Estimated by a model fitted to DFT

formula, theory, work of separation [J/m²]
fcc Au(100) on tetragonal Nb3Si(100), ML-r2SCAN+rVV10, 3.54